Predictions of a model fitted to DFT for real and hypothetical materials (not calculations)

In0.5Ga0.5As/In0.625Al0.375As0.4375P0.5625 on In0.625Al0.375As(001)
functional: ML-HSE06 + SOC
remark: this method failed a lab check
Ec(second layer) - Ec(first layer): 0.59 eV

Zn0.875Mg0.125S0.25Te0.75/Zn0.6875Mg0.3125S0.875Se0.125, strained to In0.3125Ga0.6875As0.9375P0.0625 (001)
functional: ML-HSE06 + SOC
remark: this method failed a lab check
Ec(second layer) - Ec(first layer): -0.20 eV

InxAl1−xN (x = 0.125)/In0.125Al0.375Ga0.5N, strained to GaN (0001)
functional: ML-HSE06 + SOC
remark: this method failed a lab check
Ec(second layer) - Ec(first layer): -0.60 eV

Al0.5Ga0.5As0.25Sb0.75/InxAl1−xAs (x = 0.8125), strained to InP (001)
functional: ML-HSE06 + SOC
remark: this method failed a lab check
Ec(second layer) - Ec(first layer): -0.93 eV

Mg0.3125Zn0.6875O/Mg0.375Zn0.625O on GaN(10−10)
functional: ML-HSE06 + SOC
remark: this method failed a lab check
Ec(second layer) - Ec(first layer): 0.08 eV

AlP/In0.1875Al0.3125Ga0.5Sb, strained to InP (001)
functional: ML-HSE06 + SOC
remark: this method failed a lab check
Ec(second layer) - Ec(first layer): 0.63 eV

AlAs1−xPx (x = 0.3125)/In0.5Al0.125Ga0.375As0.625P0.375, strained to GaAs (001)
functional: ML-HSE06 + SOC
remark: this method failed a lab check
Ec(second layer) - Ec(first layer): -0.04 eV

In0.25Al0.5625Ga0.1875As0.0625P0.9375/AlxGa1−xAs (x = 0.0625), strained to In0.375Al0.625As (001)
functional: ML-HSE06 + SOC
remark: this method failed a lab check
Ec(second layer) - Ec(first layer): -0.16 eV

AlAs/Cd0.9375Mg0.0625S0.3125Se0.6875, strained to InP (110)
functional: ML-HSE06 + SOC
remark: this method failed a lab check
Ec(second layer) - Ec(first layer): -0.85 eV

MgS1−xTex (x = 0.875)/CdxMg1−xTe (x = 0.25), strained to MgTe (001)
functional: ML-HSE06 + SOC
remark: this method failed a lab check
Ec(second layer) - Ec(first layer): -0.15 eV

Al0.9375Ga0.0625P/In0.0625Ga0.9375As0.1875P0.8125 on Zn0.25Mg0.75S(110)
functional: ML-HSE06 + SOC
remark: this method failed a lab check
Ec(second layer) - Ec(first layer): 0.45 eV

AlAs1−xSbx (x = 0.375)/In0.1875Al0.0625Ga0.75Sb, strained to InAs0.9375Sb0.0625 (001)
functional: ML-HSE06 + SOC
remark: this method failed a lab check
Ec(second layer) - Ec(first layer): -0.04 eV

In0.25Ga0.75As/Al0.4375Ga0.5625As on GaP(110)
functional: ML-HSE06 + SOC
remark: this method failed a lab check
Ec(second layer) - Ec(first layer): 0.21 eV

Al0.8125Ga0.1875P/In0.5Al0.4375Ga0.0625P on GaP0.9375Sb0.0625(001)
functional: ML-HSE06 + SOC
remark: this method failed a lab check
Ec(second layer) - Ec(first layer): 0.13 eV

InxGa1−xAs (x = 0.75)/MgS, strained to InP (001)
functional: ML-HSE06 + SOC
remark: this method failed a lab check
Ec(second layer) - Ec(first layer): 1.32 eV

Hg0.1875Zn0.25Cd0.4375Mg0.125Te/CdTe, strained to CdTe (001)
functional: ML-HSE06 + SOC
remark: this method failed a lab check
Ec(second layer) - Ec(first layer): 0.07 eV

InAs/InxGa1−xSb (x = 0.25), strained to AlP0.3125Sb0.6875 (001)
functional: ML-HSE06 + SOC
remark: this method failed a lab check
Ec(second layer) - Ec(first layer): 0.89 eV

InxGa1−xAs (x = 0.4375)/Al0.25Ga0.75As0.875Sb0.125, strained to GaAs (001)
functional: ML-HSE06 + SOC
remark: this method failed a lab check
Ec(second layer) - Ec(first layer): 0.53 eV

InxGa1−xAs (x = 0.125)/InxAl1−xP (x = 0.6875), strained to In0.1875Al0.8125As (001)
functional: ML-HSE06 + SOC
remark: this method failed a lab check
Ec(second layer) - Ec(first layer): 0.52 eV

InxAl1−xAs (x = 0.5)/Si1−xGex (x = 0.84375), strained to In0.125Al0.875As (110)
functional: ML-HSE06 + SOC
remark: this method failed a lab check
Ec(second layer) - Ec(first layer): -0.23 eV

GaAs0.125Sb0.875/Al0.625Ga0.375As0.125Sb0.875 on InP(001)
functional: ML-HSE06 + SOC
remark: this method failed a lab check
Ec(second layer) - Ec(first layer): 0.13 eV

GaAs1−xPx (x = 0.9375)/AlxGa1−xP (x = 0.25), strained to AlP (001)
functional: ML-HSE06 + SOC
remark: this method failed a lab check
Ec(second layer) - Ec(first layer): -0.13 eV

Ge/Si1−xGex (x = 0.53125), strained to Si0.96875Ge0.03125 (001)
functional: ML-HSE06 + SOC
remark: this method failed a lab check
Ec(second layer) - Ec(first layer): -0.21 eV

GaP/In0.1875Al0.8125As0.6875Sb0.3125, strained to InAs (001)
functional: ML-HSE06 + SOC
remark: this method failed a lab check
Ec(second layer) - Ec(first layer): 0.75 eV

AlAs1−xSbx (x = 0.875)/In0.0625Al0.0625Ga0.875Sb, strained to GaSb (001)
functional: ML-HSE06 + SOC
remark: this method failed a lab check
Ec(second layer) - Ec(first layer): -0.40 eV

Ge1−xSnx (x = 0.0625)/Si1−xSnx (x = 0.125), strained to In0.3125Al0.6875As (001)
functional: ML-HSE06 + SOC
remark: this method failed a lab check
Ec(second layer) - Ec(first layer): -0.24 eV

Ge/AlAs1−xPx (x = 0.6875), strained to GaAs (001)
functional: ML-HSE06 + SOC
remark: this method failed a lab check
Ec(second layer) - Ec(first layer): -0.32 eV

GaAs1−xSbx (x = 0.9375)/Si1−xGex (x = 0.53125), strained to Ge (110)
functional: ML-HSE06 + SOC
remark: this method failed a lab check
Ec(second layer) - Ec(first layer): 0.05 eV

AlP/Si1−xGex (x = 0.40625), strained to In0.375Al0.625As0.375P0.625 (110)
functional: ML-HSE06 + SOC
remark: this method failed a lab check
Ec(second layer) - Ec(first layer): 0.06 eV

Si1−xGex (x = 0.25)/Si1−xGex (x = 0.8125), strained to GaAs (001)
functional: ML-HSE06 + SOC
remark: this method failed a lab check
Ec(second layer) - Ec(first layer): 0.53 eV

InAs1−xPx (x = 0.5)/InP, strained to GaAs (001)
functional: ML-HSE06 + SOC
remark: this method failed a lab check
Ec(second layer) - Ec(first layer): 0.23 eV

In0.3125Ga0.6875As0.625P0.375/Si, strained to GaSb (001)
functional: ML-HSE06 + SOC
remark: this method failed a lab check
Ec(second layer) - Ec(first layer): -0.32 eV